This document contains no calculations or measurements, only machine-learned estimates of what each named method would give. Some random noise has been added.

Modelling an extra O atom between lattice sites in the interfacial region of FeCo₂Si (Heusler type)/Si(110) (remark: an idealized interface) with estimated DFT-r2SCAN, one finds that the segregation energy (energy change on moving the dopant from inside the semiconductor to its most stable interface site) is about -0.5 eV.
Checked the estimated DFT-HSE06 total association energy (energy released when the vacancy and all dopants come together, all species neutral) for a dopant-vacancy complex of composition AlTe3V in diamond cubic Si and got 9.22 eV.
Using estimated DFT-r2SCAN, we find that the solute segregation energy (energy with the dopant at its preferred interface site less that with it in the semiconductor) for an extra Zr atom between lattice sites at the buried interface of NiGa-covered Si(001) (remark: an idealized interface) is -2.77 eV.
Using estimated DFT-r2SCAN, we find that the segregation energy (energy change on moving the dopant from inside the semiconductor to its most stable interface site) for the Pd_i defect in the interfacial region of ErSi/Si(110) (remark: an idealized interface) is -1.4 eV.
If estimated DFT-HSE06 is used for the Li-Ag pair (Li_i–Ag_i) in rutile tin dioxide (P42/mnm), the resulting complex binding energy for neutral pair from neutral constituents (positive if bound) is 0.9 eV.
Checked the estimated DFT-r2SCAN bulk-to-interface transfer energy (dopant energy at the best interface site minus that in the semiconductor) for an extra Ru atom between lattice sites at the interface that Si(001) forms with amorphous Ta₀.₆Si₀.₄O₂.₃ (remark: an idealized interface; a learned potential made the glass) and got -0.4 eV.
The estimated DFT-r2SCAN functional places the segregation energy (best interface site versus semiconductor bulk, negative values favour pile-up) for ScSi on Ge(110) with one Nb atom in an interstitial position at the interface (remark: an idealized interface) at -3.4 eV.
The entry for a defect pair of interstitial aluminum and interstitial nitrogen (Al$_{i}$–N$_{i}$) in fluorite CaF$_2$ records the estimated DFT-HSE06 binding energy E$_b$ (neutral defects, positive if bound) as 6.00 eV.
At the estimated DFT-HSE06 level, the pair binding strength (energy by which the neutral pair lies below its separate neutral constituents) for the nearest-neighbour configuration of a single Se atom replacing S and one F atom in place of a host S atom in single-layer WS₂ is 0.24 eV.
The segregation energy per atom (most stable interface position minus a position inside the semiconductor) for the N interstitial at the interface that Si(111) forms with TiGe₂ (remark: an idealized interface), according to estimated DFT-r2SCAN, is about -1.5 eV.
